Surrogate-model predictions

rutile SnO2, complex of In replacing a Sn atom and an Y_Sn substitution; ML-estimated HSE06 (remark: shallow levels aren't counted); -1/-2 thermodynamic level below the CBM: 1.4 eV
β-Si3N4, complex of a Sb_Si substitution and substitutional tin on the silicon sublattice; ML-predicted HSE06 (remark: shallow levels aren't counted); charge transition level (+1/-1) below the conduction band minimum: 2.37 eV
BN (space group F-43m), one Sb atom in place of a host B atom directly beside a single C atom replacing B; estimated HSE06 (remark: shallow levels aren't counted); +3/+1 level below the conduction band minimum: 2.93 eV
anatase TiO2 (space group I41/amd), complex of an arsenic atom occupying a titanium site and iodine at an oxygen site; ML-predicted HSE06 (remark: shallow levels aren't counted); E_C − ε(+6/+4): 2.97 eV